Output of a DFT surrogate for possibly hypothetical materials (not first-principles results).

[ML-r2SCAN+rVV10] Pd3CuSn4 (P4/mmm): atomisation energy per atom = 4.22 eV atom⁻¹
[ML-r2SCAN+rVV10] Rb4Pu2ScPaTe8 (P2/m): atomisation energy per atom = 3.99 eV atom⁻¹